About these data: all values are estimated by a machine-learned model of the named method and are neither calculated nor measured. Some random noise has been added.

With ML-estimated r2SCAN, the segregation energy (final minus initial energy as the dopant leaves the semiconductor interior for the best interface site) for substitutional Mg at the interface between Sb (arsenic type) and Si(110) (remark: an idealized interface) is -1.11 eV.
Modelling a single Li interstitial attached to the vacancy-centred Te3V cluster in Si (Fd-3m) with ML-estimated HSE06, one finds that the trapping energy (energy released when the neutral cluster binds one more neutral interstitial) is about 1.1 eV.
The ML-estimated r2SCAN data give the segregation energy (final minus initial energy as the dopant leaves the semiconductor interior for the best interface site) for Zn on a host lattice site at the buried interface of Yb-covered Si(111) (remark: an idealized interface) as -1.5 eV.
System: a film of TiN(001) on Si-ended V3Si(111) (A15 structure) with 7.9 atoms/nm² of Mn at the interface (remark: this method has passed no lab check, and failed one on pairs that react); functional: ML-estimated r2SCAN+rVV10; work of separation: 3.14 J/m².
For an interstitial F atom directly beside substitutional Ca on the Ge site in SiGe, ML-estimated HSE06 gives the binding energy (drop in energy from two distant neutral defects to one neutral pair) as about 2.39 eV.
Our ML-estimated HSE06 estimate of the binding energy for an extra Mn atom between lattice sites and the Bi-on-As substitution in adjacent positions in the AlAs (F-43m) lattice (remark: all defects neutral) is about 0.6 eV.
System: an interstitial Cu atom bound to a vacancy with three Be on neighbouring lattice sites in Si (Fd-3m); functional: ML-estimated HSE06; trap binding energy (last interstitial only, all species neutral, positive if trapped): 2.31 eV.
Q: What is the ML-estimated r2SCAN interfacial work of separation (both surfaces relaxed, impurity retained by the one that binds it more strongly) for Ru(0001) on Zr-ended orthorhombic perovskite-type CaZrO3(010) with 9.4 F atoms per square nanometre trapped beneath the film (remark: not checked against measurements)? A: 1.55 J/m².
Note on the Pd interstitial attached to the vacancy-centred In4V cluster in germanium: interstitial binding energy (relative to the existing neutral cluster and a distant neutral interstitial, positive if bound) with ML-estimated HSE06 is 1.7 eV.
The pair binding energy (energy of the isolated neutral defects minus that of the neutral pair) for Mn occupying one Si site and one Fe atom in place of a host Ge atom in adjacent positions in the SiGe, ordered as zinc blende (the real alloy is random) lattice, according to ML-estimated HSE06, is 1.6 eV.
Based on ML-estimated HSE06, the binding energy (drop in energy from two distant neutral defects to one neutral pair) for a defect pair in SiGe (F-43m) with one Sn atom in place of a host Ge atom next to Cd substituting for Si is estimated at -0.3 eV.
Based on ML-estimated r2SCAN+rVV10, the relaxed work of adhesion for Mo(110) on TiO2-ended SrTiO3(001) (cubic perovskite structure) with 8.2 Cl atoms per square nanometre where the two meet (remark: this method failed a lab check: a work of adhesion's change between two substrates) is estimated at 0.5 J/m2.
For substitutional F on the Se site immediately neighbouring Al at an interstitial site in ZnSe (F-43m), the pair binding energy (neutral charge states, negative if unbound) at the ML-estimated HSE06 level of theory is about 2.45 eV.
The ML-estimated r2SCAN segregation energy (best interface site versus semiconductor bulk, negative values favour pile-up) for the B interstitial located at the SiGe(001)/ScB2 boundary (remark: an idealized interface) is -3.0 eV.
The neutral binding energy (referenced to the two isolated neutral defects, positive if pairing is favoured) that ML-estimated HSE06 assigns to the first-neighbour pair formed by one Mg atom in place of a host Ge atom and interstitial Ru in germanium is 1.9 eV.
With ML-estimated HSE06, the defect-pair binding energy (all species neutral, positive for attraction) for a single F interstitial and interstitial Cl side by side in In2O3 (Ia-3) is 2.1 eV.
